ML estimates for materials that may not exist (not calculations)

crystal, symmetry, system, functional, remark, transition level above valence band (+1/0) [eV]
BAl2Sb3, "Cc, #9", Sb_Al, ML-HSE06, further charges may be stable, 0.88
CdGe2P2, "P42mc, #105", Se_P, ML-r2SCAN with HSE06 band edges, further charges may be stable, 1.02
Ni3NbO6, "P21/c, #14", Cr_Nb, ML-HSE06, further charges may be stable, 0.18
LiBeN, "P21/c, #14", N_i, ML-HSE06, further charges may be stable, 0.97
Ag4CdP12, Pbcn, Ag on P's site, ML-HSE06, further charges may be stable, 0.25
Te, "P3121, #152", F_Te, ML-HSE06, further charges may be stable, 0.20
ZnGeP2, "I-42d, #122", Ge_P, ML-HSE06, further charges may be stable, 0.10
As2TeSe6, R3, Br on Se's site, ML-HSE06, further charges may be stable, 0.80
La3Ga2Se7, "P21, #4", Se_i, ML-HSE06, further charges may be stable, 0.44
Cs5NbO4F2, "Amm2, #38", V_O, ML-r2SCAN with HSE06 band edges, further charges may be stable, 3.27
CuNiSbS3, P212121, W on Sb's site, ML-r2SCAN with HSE06 band edges, further charges may be stable, 0.83
In2AsP, "I-42d, #122", Se_As, ML-r2SCAN+rVV10 with HSE06 band edges, further charges may be stable, 0.94